Machine-learning estimates (not calculations).

GdO(ClO3) [Pca21], (010) surface by ML-r2SCAN+rVV10 -> E_vac − E_VBM 7.65 eV